Machine-learning estimates for materials that may not exist (not simulated directly):

Crystal	Functional	Remark	Result
Ag₂BaGeS₄(100) [I4̄2m]/CaSc₂O₄(001) [Pnma]	ML-r2SCAN+rVV10 with HSE06 band edges	-	band offset VBM(Ag₂BaGeS₄) − VBM(CaSc₂O₄) 2.30 eV
Fm-3m TmN(100) on P63/mmc YCuO2(10-10)	ML-r2SCAN+rVV10 with HSE06 band edges	4f levels left out	band offset VBM(TmN) − VBM(YCuO₂) 1.37 eV